Task: estimate the ML-r²SCAN result for Hf2SrGe [P21/m].
Answer: E_form (SOC) -0.34 eV per atom

Q: What does ML-r²SCAN give for tetragonal Nb-Ta-Zn compound Nb2TaZn [P4/mmm, no. 123]?
A: The intensity reflection coefficient at 550 nm is 57.5 %.

Task: estimate the ML-r2SCAN+rVV10 result for orthorhombic silver telluride Ag3Te4 [Cmmm, no. 65].
Answer: intensity reflection coefficient at 550 nm 57.4 %

Task: estimate the ML-r2SCAN+rVV10 result for orthorhombic cesium silver tantalum sulfide Cs2AgTaS4 [Fddd, no. 70].
Answer: predicted minimum vertical band gap in the presence of SOC 2.96 eV